Approximate values from a learned model for possibly hypothetical materials:

We ran ML-r²SCAN on CaTi3Fe4O12 [P63mc, #186] and found that its estimated bandgap energy is 0.0 eV.